Estimated by a model fitted to DFT

Task: estimate the ML-estimated HSE06 result for interstitial potassium beside substitutional beryllium on the hafnium sublattice in monoclinic HfO2 (remark: shallow levels aren't counted).
Answer: transition level for +1/-1 relative to the VBM 1.21 eV

Task: estimate the surrogate HSE06 result for Mo on B's site next to interstitial N in bulk hexagonal BN (remark: shallow levels aren't counted).
Answer: ε(+2/+1) above the valence band maximum 0.29 eV